# Output of a DFT surrogate (not simulated directly)

formula & symmetry & case & method & remark & E(+/0) - E_VBM [eV] \\
\hline
As4 Ga2 Mg1 Si1 & I-42m & vanadium substitutional on Mg & ML-HSE06 & further charges may be stable & 0.75 \\